# Learned estimates of DFT results for known or invented materials (not first-principles results)

PtPd14CuAl4La4 [P4/mmm]
functional: ML-r2SCAN
estimated Eg: 0.0 eV

P solute in Cu at 550 K
functional: ML-r2SCAN
free energy of solute segregation to grain boundaries: -0.9 eV

Zr2VFe3 [R-3m], Fe migration by the vacancy mechanism, path: the easiest
functional: ML-r²SCAN on a learned potential's paths
migration energy barrier: 1.3 eV

ML SnSe2 in contact with Ag (110)
functional: ML-r²SCAN+rVV10
ideal work of separation (unrelaxed): 1.1 J/m²

ScH2 on In2AsP(110)
functional: ML-r2SCAN
energy per unit interface area: 0.2 J/m²

crystalline TaYC2 electrode on amorphous ZrO2, interfacial oxygen 2 nm⁻²
functional: ML-r2SCAN
remark: a learned potential made the glass; this method failed a lab check
effective gate work function φm,eff: 3.5 eV

Al2Na3O6 [P-1]
functional: ML-r2SCAN
shear modulus: 28 GPa

Y4AgGe2Si3 [R-3m]
functional: ML-r2SCAN
estimated Eg: 0.0 eV